Properties predicted by machine learning for possibly hypothetical materials

When AlC (space group Pnma) is calculated with ML-DFT (r2SCAN), the bulk elastic modulus is 175 GPa.
When potassium permanganate (space group Pnma) is calculated with ML-DFT (r2SCAN), the bulk elastic modulus is 19 GPa.
We ran ML-DFT (r2SCAN) on AlAgAu2Mg (space group P3m1) and found that its bulk elastic modulus is 103 GPa.
When FeCuON (space group P3m1) is calculated with ML-DFT (r2SCAN), the bulk elastic modulus is 151 GPa.
When CoRhGa2 (space group I4/mmm) is calculated with ML-DFT (r2SCAN), the bulk elastic modulus is 185 GPa.
We ran ML-DFT (r2SCAN) on Y6C3S2 (space group C2/m) and found that its bulk elastic modulus is 92 GPa.
When Np6Ba2SbSe7 (space group P6_3/mmc) is calculated with ML-DFT (r2SCAN), the bulk elastic modulus is 56 GPa.
When AlNi7S16 (space group R-3) is calculated with ML-DFT (r2SCAN), the bulk elastic modulus is 94 GPa.
We ran ML-r2SCAN+D4 on Ni2Cu2NbSe6S (space group P1) and found that its bulk elastic modulus is 57 GPa.
When ZnNaBO3 (space group Cc) is calculated with ML-DFT (r2SCAN), the bulk elastic modulus is 79 GPa.
We ran ML-r2SCAN+D4 on Ga2Ge2SeS (space group R3m) and found that its bulk elastic modulus is 35 GPa.
When TiSc4S8 (space group R-3m) is calculated with ML-r2SCAN+rVV10, the bulk elastic modulus is 57 GPa.